Estimates, from a fitted model

Columns: ML-estimated elastic constant c33 [GPa]; ML-estimated formation enthalpy [eV atom⁻¹]; ML-estimated thermal conductivity κ [W/(m K)]; ML-estimated Debye temperature Θ_D [kelvin]; ML-estimated bulk modulus B [GPa]
PdRbBr₃ | 34.7 -1.11 0.79 133 16
SiSrF6 | 120 -3.81 2.68 368 52
AsN₆ | 28.1 0.75 4.15 227 11
O₀.₆S₀.₄ | 29.1 -1.07 3.58 214 10
I4/mmm Ir₂ErB₂C | 376 -0.58 19.6 324 240
La2Zn2O5 | 213 -2.88 2.80 392 130
ReF₂ | 183 -1.62 13.1 287 110
SiIrO₄ | 464 -1.88 17.1 519 230
Hf0.0396Mg0.044Zr0.0044Al0.912N | 336 -1.62 13.9 837 190
Pd₂YKSe₄ | 58 -1.11 1.53 194 38
Bi₃AgAlCsS₇ | 65 -0.64 0.420 197 38
Yb2Co3O6 | 237 -2.36 5.0 383 150
CoNa₃K₅S₃O₁₄ | 74 -2.00 1.56 370 43
Gd3B | 86 -0.25 7.2 200 48
Hf₀.₃₇Ti₀.₆₃ | 186 -0.02 18.4 285 100
I4/mmm HoCo2O2C | 273 -1.54 4.76 399 160